Estimates for ideal, clean interfaces

According to ML-estimated r2SCAN+rVV10, P63/mmc Co(0001) on Pm-3n Mo3Si(100) has a work per unit area to separate the interface into two free surfaces of 4.37 J/m2.

According to ML-estimated r2SCAN+rVV10, Cmcm CaAg(111) on P212121 BaGeO3(001) (remark: this method failed a lab check: work of separation) has a work per unit area to separate the interface into two free surfaces of 1.05 J/m2.

According to ML-estimated r2SCAN+rVV10, a hexagonal Hf5Al3N(0001)/cubic Ge(111) stack (remark: this method failed a lab check: work of separation) has a work per unit area to separate the interface into two free surfaces of 2.79 J/m2.

At the ML-estimated r2SCAN+rVV10 level, the VN(110) (rock salt type)–Nb(110) interface (remark: this method has passed no lab check, and failed one on pairs that react) shows a reversible work per unit area to separate the interface into two free surfaces of 4.3 J/m2.

At the ML-estimated r2SCAN+rVV10 level, the W5Si3(101) (W5Si3 type)–Ce(111) interface (remark: this method has passed no lab check, and failed one on pairs that react) shows a reversible work per unit area to separate the interface into two free surfaces of 3.39 J/m2.

According to ML-estimated r2SCAN+rVV10, P63/mmc RhTe(10-10) on Fddd RuAl2(001) (remark: this method failed a lab check: work of separation) has a work per unit area to separate the interface into two free surfaces of 2.07 J/m2.

At the ML-estimated r2SCAN+rVV10 level, a hexagonal Re(10-11)/rhombohedral BaGeF6(10-10) stack (remark: this method failed a lab check: work of separation) shows a work per unit area to separate the interface into two free surfaces of 0.58 J/m2.

At the ML-estimated r2SCAN+rVV10 level, I-4 Ni3P(110) on Fm-3m Al(111) shows a work per unit area to separate the interface into two free surfaces of 2.83 J/m2.